Estimates, from a fitted model

Columns: ML-estimated highest phonon frequency [cm⁻¹]; ML-estimated polycrystalline bulk modulus [GPa]
Ca₂ZnMoS₆, 475, 41.2
CoBr₁.₉₉I₀.₀₁, 261, 16.9
LaCuPO, 428, 107
LuNi₁₂, 306, 177
SrMn₃Te₃O₁₃, 776, 115
V2S5 [Pmmn], 547, 32.8
LiPbSeN, 661, 51
CaMg0.9Ni0.1SiO4, 984, 108
Sr₂Al₀.₈Fe₀.₂NbO₆, 830, 171
Co₂HO₅P, 2622, 83
YbB₂BrO₄, 1396, 74
AgAs₂Rb, 268, 23.9
Ni₀.₂₄Co₀.₇₆Cr₂O₄, 692, 201
KO12TbV4, 994, 63
K₃DyO₃ [R3m, No. 160], 483, 49.9
LiV(GeN3)2, 1071, 93
CoSnC₂, 993, 133
VCoMoO₇, 993, 63
Rb₅SnP₃, 306, 19.6
Nb₅Si₃S, 486, 188
Ga₀.₉In₀.₁, 205, 57
Zn2O7Ru2, 706, 194
Y₁.₆Ga₀.₄S₃, 377, 76
Ga₀.₃₅Fe₁.₆₅O₃ [Pna2₁, No. 33], 728, 195
Cs₂Sn₀.₉₇Te₀.₀₃Cl₆, 310, 9.9
CaBa(CS₃)₂, 1078, 30.2
EuSr₆As₃Cl₅, 223, 37.6
HfCuN2, 705, 192
CsMnAs₃CdGe, 304, 29.4
Tl₂WSe₄, 307, 18.6
ZrPdO₄, 726, 210
CuO₂Br, 715, 30.8